Cs2RbCd2BS9 (Cccm) / ML-DFT (r2SCAN) / me*: 1.32 m0
Zn5ZrO4(AlO3)2 (Pmc21) / ML-r2SCAN+U / me*: 0.38 m0